Formula	Symmetry	Case	Functional	Remark	Result
glassy Se0.69Ge0.21As0.1	-	-	ML-r2SCAN+rVV10	a learned potential made the glass	material density 4.2 g cm⁻³
Ca4Bi2O(001) on top of dimolybdenum nitride (001)	-	-	ML-r2SCAN+rVV10	this method failed a lab check	work of separation 1.5 J m⁻²
NiHfTe	Cmcm	(061) surface	ML-r2SCAN+rVV10	-	work function 4.3 eV
Cs2O9Si3Zn2	Pc	-	ML-DFT-r2SCAN	-	ε(0) 7
BiCu3S4	Pmn21	-	ML-DFT-r2SCAN	-	bulk modulus B0 73 GPa
AuF6KRb2	Fm-3m	-	ML-DFT-r2SCAN	-	effective mass (holes) 7 m0
Mg7Te15As2Ir2Ru6	Pm	-	ML-r2SCAN+rVV10	-	bulk modulus B0 86 GPa
(11-26)-oriented AlNaS2 surface	R-3m	-	ML-r2SCAN+D4	-	ionisation energy 5.7 eV